To the reader: each result here is what a machine-learned model estimates the named functional would give, not a calculation or measurement. Some random noise has been added.

Next is an interstitial W atom next to a single S atom replacing Ge in SiGe, ordered as zinc blende (the real alloy is random), where surrogate HSE06 puts the pair stabilization energy (energy saved by combining two neutral defects into a neutral complex) at 0.7 eV.
Here the relaxed work of adhesion for Sn(100) in contact with wolframite-type ZnWO4(010) across an interface containing 2.2 F atoms per square nanometre (remark: not checked against measurements) is given by surrogate r2SCAN as 0.1 J/m2.
We report the surrogate r2SCAN relaxed adhesion energy (work per area to split the interface, minimized over which surface keeps the impurity) for the Bi(0001)-on-C49-type HfSi2(111) interface carrying B at a coverage of 2.00 ML (remark: not checked against measurements) as about 0.4 J/m2.
With exchange and correlation described by surrogate HSE06, the neutral-interstitial binding energy for the Ni_i defect bound to a vacancy with two Sn on neighbouring lattice sites in Si (Fd-3m) is 2.5 eV.
The value we adopt for the surrogate HSE06 defect-defect binding energy of Au substituting for Si immediately neighbouring the Cd_Ge substitutional defect in SiGe (remark: all defects neutral) is about 1.2 eV.
Surrogate r2SCAN predicts the relaxed interfacial work of separation for bixbyite-type Y2O3(110) covered first with O impurities at 6.3e14 cm⁻² and then with Mo(110) (remark: not checked against measurements) to be about 1.16 J/m2.
[surrogate HSE06] The total complex binding energy (summed formation energies of the neutral constituents minus that of the neutral cluster) for a vacant site bordered by two Si and one Sb in substitutional positions in germanium is 1.8 eV.
Our surrogate r2SCAN+rVV10 estimate of the relaxed separation work (lower of the values for leaving the impurity on the film or on the substrate) for Pb(001) bonded to Fe2P-type Pd2Si(10-11) with S at a coverage of 1.57 ML in between (remark: this method has passed no lab check, and failed one on pairs that react) is 1.3 J/m2.
What does surrogate HSE06 give for the pairwise binding energy of an empty In lattice site and the Al-on-Ga substitution side by side in InGaAs2 (P-4m2) (remark: all defects neutral)? 0.0 eV.
Method: surrogate r2SCAN+rVV10; property: relaxed separation work (lower of the values for leaving the impurity on the film or on the substrate); structure: the La(111)/CrB-type TaB(111) boundary decorated with N at 0.71 monolayer coverage (remark: this method has passed no lab check, and failed one on pairs that react); value: 2.8 J/m².
The surrogate r2SCAN value of the relaxed interfacial work of separation for a layer of Pd(111) on a substrate of α-MoB-type MoB(112) with Mg at 1/2 monolayer coverage sandwiched between them (remark: not checked against measurements) is about 2.22 J/m2.
The entry for a complex of Ag at a site normally held by Ge and one F atom in an interstitial position at nearest-neighbour separation in Ge (remark: all defects neutral) records the surrogate HSE06 pairwise binding energy as 0.63 eV.
As for Y(0001) on β-YF3-type YF3(010) with 1.1e15 atoms/cm² of Cr trapped beneath the film (remark: this method failed a lab check: a work of adhesion's change between two substrates), the relaxed work of separation (impurity left on the energetically preferred surface) with surrogate r2SCAN+rVV10 comes out at 1.0 J/m2.
For the Ru(0001)/Ta2O5(100) (B-type pentoxide structure) interface with 6.2 F atoms per square nanometre (remark: not checked against measurements), the surrogate r2SCAN work of separation (relaxed separated slabs minus the joined interface, per unit area, with the impurity on its preferred side) is about 0.95 J/m².
In the case of S occupying one Si site where Ni3Ge meets Si(001) (remark: an idealized interface), the interface segregation energy (referenced to the dopant inside the semiconductor, negative if the best interface site attracts it) from surrogate r2SCAN is about -1.61 eV.
With exchange and correlation described by surrogate r2SCAN, the bulk-to-interface segregation energy for a single Al interstitial at the plane of contact between ScAl3 and Si(110) (remark: an idealized interface) is -2.7 eV.
